Gd1 Zn1 (Pbcm, No. 57); ML-r2SCAN meta-GGA; plasma frequency 2.39 eV
Co2 Fe4 La18 Pt3 (R-3m, No. 166); ML-r2SCAN meta-GGA; plasma frequency 1.88 eV